Estimates from a network trained on simulations for known or invented materials (not calculations).

According to ML-DFT-HSE06, Si31As10Te40Se19 glass (at.%) (remark: a learned potential made the glass) has an estimated Eg (without band tails) of 1.96 eV.